Approximate values from a learned model (not calculations).

TiAl(101) on BeO(10−10) (wurtzite structure) / ML-r2SCAN+rVV10 with HSE06 band edges / electron barrier 4.84 eV